A fitted model's guesses for known or invented materials

We ran ML-r²SCAN on monoclinic Hf4Nb2Au3C3 (C2/c, monoclinic) and found that its plasma frequency is 2.94 eV. When tetragonal La2W3Ga5 (P-4m2, tetragonal) is calculated with ML-r²SCAN, the plasma frequency is 2.77 eV. When rhombohedral Y3Zr3Zn3Cu3Ag4 (R-3, rhombohedral) is calculated with ML-r²SCAN, the plasma frequency is 2.28 eV. We ran ML-r²SCAN on tetragonal BaIr2Sn2 (P4/nmm, tetragonal) and found that its plasma frequency is 3.48 eV. When PdTi2S4 (Fd-3m) is calculated with ML-r²SCAN, the plasma frequency is 1.23 eV. We ran ML-r²SCAN on tetragonal LaIr2P (I41/amd, tetragonal) and found that its plasma frequency is 2.56 eV. When tetragonal FeNiPd2As2 (P-4m2, tetragonal) is calculated with ML-r2SCAN+rVV10, the plasma frequency is 2.70 eV. When monoclinic Sn6Ge (P2, monoclinic) is calculated with ML-r²SCAN, the plasma frequency is 2.85 eV. We ran ML-r²SCAN on trigonal Al2V42Ga5Ni7W7 (P-3m1, trigonal) and found that its plasma frequency is 1.92 eV. We ran ML-r²SCAN on rhombohedral Ni4In3Ge (R-3m, rhombohedral) and found that its plasma frequency is 5.92 eV. We ran ML-r2SCAN+rVV10, from the Fermi surface on hexagonal Sc3N2S (P63/mmc, hexagonal) and found that its mean plasma frequency is 3.50 eV. When monoclinic NbVPd14 (Cm, monoclinic) is calculated with ML-r²SCAN, the plasma frequency is 3.05 eV.